Surrogate-model predictions

Within estimated r²SCAN+rVV10, R-3m CaGa2As2(10-14) on R-3m KNdTe2(0001) is found to have a work per unit area to separate the interface into two free surfaces of 0.36 J/m2. Within estimated r²SCAN+rVV10, Fddd TiSi2(010) on Pm-3m FeNi3(100) is found to have a work per unit area to separate the interface into two free surfaces of 4.47 J/m2. the Pt(001)/TiO<sub>2</sub>(110) (rutile structure) interface was studied in estimated r²SCAN+rVV10 (remark: this method failed a lab check: a work of adhesion's change between two substrates), where its reversible work per unit area to separate the interface into two free surfaces equals 1.12 J/m2. rhombohedral B<sub>6</sub>As(10-11) with a fcc Pb(111) overlayer was studied in estimated r²SCAN+rVV10 (remark: this method failed a lab check: work of separation), where its work per unit area to separate the interface into two free surfaces equals 1.82 J/m2. AlB2-type YSi<sub>2</sub>(10-10) with a tetragonal TiAl(001) overlayer was studied in estimated r²SCAN+rVV10, where its work per unit area to separate the interface into two free surfaces equals 4.78 J/m2. Within estimated r²SCAN+rVV10, bcc Mo(110) with a hexagonal Ti<sub>5</sub>Si<sub>3</sub>(0001) overlayer is found to have a work per unit area to separate the interface into two free surfaces of 4.35 J/m2. Within estimated r²SCAN+rVV10, Pm-3m MgPd(110) on P4/mmm NbIr(101) is found to have a work per unit area to separate the interface into two free surfaces of 3 J/m2. Within estimated r²SCAN+rVV10, orthorhombic SrCaSi(100) with a cubic RuSi(100) overlayer is found to have a work per unit area to separate the interface into two free surfaces of 1.89 J/m2.